According to ML-r²SCAN, Y2Pd2Cd (No. 127) has a lowest free-carrier plasma energy of 3.63 eV.
At the ML-r²SCAN level, Zn3Co3SiGeRu4 (No. 123) shows a lowest free-carrier plasma energy of 3.29 eV.
At the ML-r²SCAN level, Y6Mg5Al (No. 71) shows a lowest free-carrier plasma energy of 2.77 eV.
According to ML-r²SCAN, IrPt2Zn6 (No. 12) has a lowest free-carrier plasma energy of 5.00 eV.